P6$_3$/mmc MoTe$_2$(0001)/I4$_1$/amd TbAsO$_4$(110) stack by ML-r2SCAN+rVV10 => interface dipole -0.13 eV
Pbam Pb$_3$O$_4$(100)/P2/c InTaO$_4$(110) stack by ML-r2SCAN+rVV10 => interface dipole -0.49 eV
Fm-3m BaF2(111) on P4bm Ba2TiSi2O8(100) by ML-r2SCAN+rVV10 => interface dipole -0.02 eV
Fm$\bar{3}$m Rh(111)/Pnma BaCu$_2$S$_2$(101) stack by ML-r2SCAN+rVV10 => interface dipole 1.03 eV
P6$_3$/mmc SrIn$_2$P$_2$(0001)/I4$_1$/amd TaBO$_4$(100) stack by ML-r2SCAN+rVV10 => interface dipole -0.52 eV
Pmc2$_1$ AlInN$_2$(100) [wurtzite (11-20)]/Fm$\bar{3}$m HfO$_2$(110) stack by ML-r2SCAN+rVV10 => interface dipole 1.35 eV
R-3m RbSmS2(10-11) on Pnma La2TiO5(001), fit 2 by ML-r2SCAN+rVV10 => interface dipole -0.19 eV
P4/nmm ZrS(001)/P4$_2$/nmc ZrO$_2$(100) stack by ML-r2SCAN+rVV10 => interface dipole 0.61 eV
Pnma MoGe$_2$(100)/Fm$\bar{3}$m Li$_3$Sb(110) stack, lattice match 3 by ML-r2SCAN+rVV10 => interface dipole 1.13 eV
P63/mcm Ti5Si3(10-10) on P2/c ScNbO4(110) by ML-r2SCAN+rVV10 => interface dipole 0.13 eV
P6/mmm ScB$_2$(11$\bar{2}$0)/Pca2$_1$ Bi$_2$MoO$_6$(100) stack by ML-r2SCAN+rVV10 => interface dipole -1.28 eV
Fm$\bar{3}$m LiF(100)/P6/mmm Li$_3$N(10$\bar{1}$0) stack by ML-r2SCAN+rVV10 => interface dipole -0.29 eV
Fdd2 Au$_2$O$_3$(100)/R$\bar{3}$c GaF$_3$(01$\bar{1}$2) stack by ML-r2SCAN+rVV10 => interface dipole -2.16 eV
Cmcm Ta$_3$N$_5$(110)/C2/c ZnSiO$_3$(100) stack by ML-r2SCAN+rVV10 => interface dipole 0.56 eV
I4/m Ga$_2$Te$_5$(101)/P$\bar{3}$m1 Ho$_2$O$_2$Se(0001) stack by ML-r2SCAN+rVV10 => interface dipole 0.79 eV
P$\bar{3}$m1 SrZn$_2$P$_2$(0001)/Immm Sr$_2$PdO$_3$(001) stack, lattice match 2 by ML-r2SCAN+rVV10 => interface dipole 2.11 eV
R$\bar{3}$m LaCuO$_2$(11$\bar{2}$0)/R$\bar{3}$c LaAlO$_3$(11$\bar{2}$0) stack by ML-r2SCAN+rVV10 => interface dipole -1.45 eV
R$\bar{3}$m MgCN$_2$(01$\bar{1}$2)/Fm$\bar{3}$m MgO(100) stack, lattice match 2 by ML-r2SCAN+rVV10 => interface dipole 0.50 eV
P4/nmm SnO(001)/Fd$\bar{3}$m Si(110) stack by ML-r2SCAN+rVV10 => interface dipole -0.97 eV
P4/mmm Ca$_3$BN$_3$(110)/R$\bar{3}$m BaNiF$_6$(10$\bar{1}$0) stack by ML-r2SCAN+rVV10 => interface dipole -4.13 eV
Pnnm RuP$_2$(010)/Pm$\bar{3}$m SrTiO$_3$(100) stack by ML-r2SCAN+rVV10 => interface dipole 0.85 eV
P4$_2$/mnm RuO$_2$(101)/Pmc2$_1$ InGaN$_2$(010) [wurtzite (10-10)] stack by ML-r2SCAN+rVV10 => interface dipole 0.61 eV
C2/m CuAl(10-1) on Fm-3m MgO(100), fit 2 by ML-r2SCAN+rVV10 => interface dipole 2.09 eV
Fd$\bar{3}$m YIr$_2$(110)/Fd$\bar{3}$m Si(111) stack by ML-r2SCAN+rVV10 => interface dipole -0.27 eV